crystal  functional  remark  ε(0)
melt-quenched amorphous Si0.5Na0.23La0.14Y0.13O1.52  ML-DFT-r2SCAN  a learned potential made the glass  9.3
melt-quenched amorphous B0.46Al0.24Si0.19Sn0.11O1.65  ML-DFT-r2SCAN  a learned potential made the glass  5.39